Estimated by a model fitted to DFT

W(110) on Ti-ended PbTiO3(100) (tetragonal perovskite structure) was studied in surrogate r2SCAN+rVV10 (remark: this method failed a lab check: a work of adhesion's change between two substrates), where its ideal work of separation (W_sep) equals 2.4 J/m².